Approximate values: calculated results with some random noise added.

In the case of interstitial F next to interstitial F in wurtzite GaN (P63mc) (remark: the host may rearrange around F_i–F_i(0); F_i can rearrange into a lower defect), the Eb (neutral pair from neutral constituents, energy released on pairing) from approximate HSE06 is 2.36 eV.
According to approximate r²SCAN, the energy to transfer the dopant from the GaAs interior to the interface for selenium occupying the arsenic site at the boundary between the Al0.5Ga0.5As layer and the underlying GaAs(001) (0.78×10¹⁴ cm⁻²) equals -0.1 eV.
Approximate r²SCAN puts the migration energy (Em) for three-dimensional transport for migration of the Bi_Si–V_Si pair in 3C-silicon carbide (-1 charge state, unpaired electrons: 2) (remark: The final single points moved r2SCAN's barrier by +0.19 eV, so it depends on the k-points, or on which electronic state a run finds; At the lowest form or the saddle a carrier is only weakly bound, and spreads over much of the supercell; In HSE06 the form with 0 unpaired electrons is 0.09 eV lower, and its own barrier is 4.93 eV) at 4.45 eV.
What does approximate r2SCAN+rVV10 give for the interface separation energy of CdSe (11-20) [P6_3mc]/BiVO4 (010) [C2/c]? about 0.83 J/m^2.
What does approximate r2SCAN+rVV10 with HSE06 band edges give for the band offset VBM(CuGaSe2) − VBM(GeTe) of a CuGaSe2 (101) [I-42d]/GeTe (110) [Fm-3m] stack? -0.89 eV.
[approximate r2SCAN+rVV10 with HSE06 band edges] The band offset CBM(CdPSe3) − CBM(arsenene) for CdPSe3 on arsenene is -0.6 eV.
Result for Pt7Cu on top of AlSb (110) (remark: this method failed its lab check), approximate r2SCAN with HSE06 band edges level, p-type barrier height: 0.87 eV.
The work of interfacial separation per unit area that approximate r2SCAN+rVV10 assigns to a CuAu (101) coating on B-terminated TiB2 (0001) is about 3.10 J/m^2.
With exchange and correlation described by approximate r²SCAN, the migration energy (Em) for three-dimensional transport for migration of the Si_Ta–V_Ta pair in rocksalt tantalum monocarbide (remark: The lowest form has the vacancy as far from the guest as the definition allows, so they may repel, and be kept together only by the definition) is about 4.43 eV.
Evaluating the (+3/+1) charge transition level above the VBM for F on N's site next to interstitial H in wurtzite GaN (P63mc) with approximate r²SCAN gives 0.21 eV.
The relative energy ΔE at the substitutional Ga site in the third atomic layer of GaN (main interface site taken as zero) for Ge_Al or Ge_Ga at the Al0.25Ga0.75N/GaN(0001) interface (2.85×10¹⁴ cm⁻²), according to approximate r²SCAN, is about -0.05 eV.
Q: What is the approximate r2SCAN+rVV10 with HSE06 band edges band offset VBM(MoS2) − VBM(GaAs) for R3m MoS2(0001) on F-43m GaAs(110)? A: -0.30 eV.
